| Formula | Symmetry | Case | Theory | Surface energy [J/m2] |
|---|---|---|---|---|
| (10-10)-oriented Ga9Pu2TiV surface | R3, No. 146 | - | ML-r2SCAN | 1.22 |
| (10-12)-oriented In24O72Si23Sn surface | P312, No. 149 | - | ML-r2SCAN | 0.93 |
| (10-1)-oriented Mn2S5Sc2 surface | P21, No. 4 | - | ML-r2SCAN | 0.57 |
| ScP | P63/mmc | (10-12) surface | ML-r2SCAN | 1.34 |
| SnO2 | R-3m | (0001) surface | ML-r2SCAN+D4 | 0.19 |
| (001)-oriented BiIPbSe2 surface | P21/m, No. 11 | - | ML-r2SCAN+rVV10 | 0.22 |
| (11-20)-oriented ordered CdTe0.8S0.2 surface | P3m1, No. 156 | - | ML-r2SCAN+rVV10 | 0.32 |
| (001)-oriented CsO12Te3W2 surface | Pmmn, No. 59 | - | ML-r2SCAN | 0.30 |
| (001)-oriented Mg2NSb3Sn2 surface | C2, No. 5 | - | ML-r2SCAN+rVV10 | 0.61 |
| (001)-oriented ordered CaSe0.5S0.5 surface | P4/nmm, No. 129 | - | ML-r2SCAN+rVV10 | 0.53 |
| (110)-oriented CGaLa3 surface | Pm-3m, No. 221 | - | ML-r2SCAN | 0.77 |
| (31-1)-oriented Co7CuInY14 surface | C2, No. 5 | - | ML-r2SCAN | 1.08 |